Estimated by a model fitted to DFT

formula, space group, case, method, remark, result
theta-Al2O3, C2/m, Ag on Al's site next to interstitial Na, surrogate HSE06, -, binding energy for all-neutral constituents 6.18 eV
m-HfO2, -, Lu substituting for Hf adjacent to a single Mg atom replacing Hf, ML-HSE06, shallow levels aren't counted, "+1/0 level, VBM-referenced 0.51 eV"